Machine-learning estimates, not calculations

| Formula | Theory | Remark | W_sep [J/m2] |
|---|---|---|---|
| TiAl(101)–Ta-terminated tungsten carbide-type TaN(10−12) interface | ML-estimated r2SCAN+rVV10 | this method has passed no lab check, and failed one on pairs that react | 3.56 |
| cubic LaRu2(110)/orthorhombic Cs2Se3(010) junction | ML-estimated r2SCAN+rVV10 | this method failed a lab check: work of separation | 1.62 |
| rock-salt NaH(100)/cubic FeSi(110) junction | ML-estimated r2SCAN+rVV10 | - | 0.62 |
| orthorhombic IrGe(001)/cubic CaSe(100) junction | ML-estimated r2SCAN+rVV10 | this method failed a lab check: work of separation | 0.77 |
| hexagonal NbSi2(0001)/trigonal SiO2(10-10) junction | ML-estimated r2SCAN+rVV10 | this method failed a lab check: work of separation | 2.48 |
| Fm-3m Al(100) on Pm-3m TmTl(100) | ML-estimated r2SCAN+rVV10 | - | 2.34 |
| 1T'-MoTe2(001)/hexagonal LaSeF(10-10) junction | ML-estimated r2SCAN+rVV10 | this method failed a lab check: work of separation | 0.2 |
| Ag(001)–RuO2(100) interface | ML-estimated r2SCAN+rVV10 | this method has passed no lab check, and failed one on pairs that react | 1.31 |
| C2/c BiVO4(010) on R-3m BaGeF6(10-10) | ML-estimated r2SCAN+rVV10 | - | 0.45 |
| Cmcm SnSe(010) on Fm-3m K2Te(110) | ML-estimated r2SCAN+rVV10 | - | 0.39 |
| CoAl(110)–Ta2Si(101) interface | ML-estimated r2SCAN+rVV10 | this method has passed no lab check, and failed one on pairs that react | 3.87 |
| fcc Al(110)/rutile IrO2(110) junction | ML-estimated r2SCAN+rVV10 | - | 3.64 |
| P43212 Y2Ge2O7(001) on Fm-3m NaH(100) | ML-estimated r2SCAN+rVV10 | - | 0.89 |
| tetragonal W5Si3(101)/TiSi2(001) [Fddd] junction | ML-estimated r2SCAN+rVV10 | - | 3.81 |
| cubic ScPt3(110)/mullite-type Bi2Al4O9(010) junction | ML-estimated r2SCAN+rVV10 | this method failed a lab check: work of separation | 1.4 |
| α-Po(100)/zircon-type HfSiO4(110) junction | ML-estimated r2SCAN+rVV10 | this method failed a lab check: work of separation | 0.39 |
| Au(001)–Al-terminated Ta2AlC(0001) interface | ML-estimated r2SCAN+rVV10 | this method has passed no lab check, and failed one on pairs that react | 3.46 |
| TiAl(101)–CoSi2(111) interface | ML-estimated r2SCAN+rVV10 | this method has passed no lab check, and failed one on pairs that react | 3.48 |
| B20 PdGa(100)/orthorhombic SrZrO3(001) junction | ML-estimated r2SCAN+rVV10 | this method failed a lab check: work of separation | 1.04 |
| hexagonal TaSi2(0001)/hexagonal AuSn(10-11) junction | ML-estimated r2SCAN+rVV10 | - | 2.21 |
| Pm-3m BaZrO3(100) on P42/mnm GeO2(100) | ML-estimated r2SCAN+rVV10 | - | 0.84 |
| cubic ZrIr3(100)/tetragonal SrMoO4(001) junction | ML-estimated r2SCAN+rVV10 | this method failed a lab check: work of separation | 1.71 |
| cubic Ir(110)/PbFCl-type CaHBr(001) junction | ML-estimated r2SCAN+rVV10 | this method failed a lab check: work of separation | 0.56 |
| cubic CsPbBr3(110)/tetragonal CuGaS2(101) junction | ML-estimated r2SCAN+rVV10 | - | 0.48 |